Properties predicted by machine learning for materials that may not exist (not calculations)

[ML-r2SCAN+rVV10 with HSE06 band edges] monolayer MoTe2 on WSi2(110) (remark: this method failed a lab check): electron barrier height = 0.55 eV
[ML-r2SCAN+rVV10 with HSE06 band edges] monolayer GaSe on a Zr (0001) electrode (remark: this method failed a lab check): electron barrier height = 1.60 eV
[ML-r2SCAN+rVV10 with HSE06 band edges] monolayer antimonene on a Ta (110) electrode (remark: this method failed a lab check): electron barrier height = 0.80 eV
[ML-r2SCAN+rVV10 with HSE06 band edges] monolayer GeS on a Ni (100) electrode (remark: this method failed a lab check): electron barrier height = 0.88 eV
[ML-r2SCAN+rVV10 with HSE06 band edges] monolayer phosphorene on a Cu (111) electrode (remark: this method failed a lab check): electron barrier height = 0.46 eV
[ML-r2SCAN+rVV10 with HSE06 band edges] monolayer WSi2N4 on a TiC (100) electrode (remark: this method failed a lab check): electron barrier height = 1.39 eV
[ML-r2SCAN+rVV10 with HSE06 band edges] monolayer arsenene on a TiSe2 electrode (remark: this method failed a lab check): electron barrier height = 1.67 eV
[ML-r2SCAN+rVV10 with HSE06 band edges] monolayer MoSe2 on a ZrC (100) electrode (remark: this method failed a lab check): electron barrier height = 0.34 eV
[ML-r2SCAN+rVV10 with HSE06 band edges] monolayer PdS2 on NiSi2(110) (remark: this method failed a lab check): electron barrier height = 0.68 eV
[ML-r2SCAN+rVV10 with HSE06 band edges] monolayer arsenene on NiAl(110) (remark: this method failed a lab check): electron barrier height = 0.66 eV
[ML-r2SCAN+rVV10 with HSE06 band edges] monolayer Bi2Se3 on a Rh (111) electrode (remark: this method failed a lab check): electron barrier height = -0.66 eV